ScMg4Ti5 (P4/mmm) by ML-DFT-r2SCAN => universal anisotropy index 2.5
Ag$_{7}$NiF$_{12}$ (No. 148) by ML-r2SCAN+U => universal anisotropy index 0.8
Y$_{8}$NIn$_{2}$ (No. 12) by ML-DFT-r2SCAN => universal anisotropy index 1.4
Ca$_{5}$GeP$_{2}$ (No. 119) by ML-DFT-r2SCAN => universal anisotropy index 0.27
Ag$_{3}$Cu$_{2}$Ga$_{6}$ (No. 166) by ML-DFT-r2SCAN => universal anisotropy index 3
Ca$_{2}$MgRhGe$_{4}$ (No. 38) by ML-DFT-r2SCAN => universal anisotropy index 0.6
lithium nitrate (R-3c, no. 167) by ML-DFT-r2SCAN => universal anisotropy index 1.0
NaPd$_{3}$Ga$_{2}$ (No. 44) by ML-DFT-r2SCAN => universal anisotropy index 0.4
Li$_{3}$PdO$_{3}$ (No. 136) by ML-DFT-r2SCAN => universal anisotropy index 0.7
Ga$_{4}$CoIr$_{2}$Zn (No. 166) by ML-DFT-r2SCAN => universal anisotropy index 1.9
Lu$_{5}$Ti$_{10}$Zn$_{3}$Ni$_{12}$Pt$_{6}$ (No. 123) by ML-DFT-r2SCAN => universal anisotropy index 0.4
Hf$_{3}$CoSn (No. 47) by ML-DFT-r2SCAN => universal anisotropy index 0.5
YBiOTe$_{2}$ (No. 129) by ML-r2SCAN+rVV10 => universal anisotropy index 4
Ti$_{2}$Mn$_{2}$Ir$_{2}$GaAl (No. 21) by ML-DFT-r2SCAN => universal anisotropy index 3
LaMgIn$_{4}$Cu$_{2}$ (No. 63) by ML-DFT-r2SCAN => universal anisotropy index 0.4
ZnGe$_{2}$Ir$_{4}$Au (No. 225) by ML-DFT-r2SCAN => universal anisotropy index 0.8
Ti$_{12}$Cr$_{2}$Au$_{3}$N$_{13}$ (No. 52) by ML-DFT-r2SCAN => universal anisotropy index 0.3
CsCeSiSe$_{4}$ (No. 42) by ML-r2SCAN+rVV10 => universal anisotropy index 1.6
perovskite-type EuRh$_{3}$B by ML-DFT-r2SCAN => universal anisotropy index 0.25
HoMo$_{6}$Se$_{8}$ (No. 8) by ML-DFT-r2SCAN => universal anisotropy index 1.3
CaMgO$_{2}$ (No. 59) by ML-DFT-r2SCAN => universal anisotropy index 0.08
RhAl3 (I4/mmm) by ML-DFT-r2SCAN => universal anisotropy index 1.8
Ti3MoPt2 (Cmmm) by ML-DFT-r2SCAN => universal anisotropy index 0.20
CaTi3Ni11S5O15 (P212121) by ML-r2SCAN+U => universal anisotropy index 0.17